Machine-learning estimates, not calculations

With surrogate HSE06 hybrid DFT, we obtain for an Ag–Ge defect pair (Ag(C)–Ge(Si)) in 3C-carborundum (F-43m) (remark: shallow levels aren't counted) a transition level above valence band (+1/0) of 0.88 eV.
With estimated HSE06 hybrid DFT, we obtain for a Mg–Sn defect pair (Mg(Hf)–Sn(Hf)) in ferroelectric orthorhombic hafnium dioxide a binding energy (positive if they attract) (Mg_Hf(-2) + Sn_Hf(0) → Mg_Hf–Sn_Hf(-2)) of 0.12 eV.
With estimated r2SCAN meta-GGA, we obtain for vacancy-mediated Cd diffusion on the Zr sublattice in ZrO2 (zirconium oxide) (P4_2/nmc) (tetragonal, charge state -6) a migration barrier of 2.64 eV.